Estimated by a model fitted to DFT

CuAu-I ordered InGaAs2, Ca-Zn pair (Ca_Ga–Zn_Ga), modeled as an ordered alloy by ML-estimated HSE => binding energy (positive if they attract) (between neutral defects) -0.01 eV
CaF2 [Fm-3m], Si on Ca's site next to Sr on Ca's site by ML-predicted HSE => binding energy (positive if they attract) (Si_Ca(+2) + Sr_Ca(+1) → Si_Ca–Sr_Ca(+3)) 0.07 eV
monoclinic gallium(III) oxide, F-F pair (F_O–F_i) by ML-HSE => binding energy (positive if they attract) (F_O(+1) + F_i(+1) → F_O–F_i(+2)) -0.02 eV
bixbyite indium(III) oxide [Ia-3], Ga-Na pair (Ga_In–Na_In) by ML-estimated HSE (remark: shallow levels aren't counted) => transition level above valence band (+1/0) 0.47 eV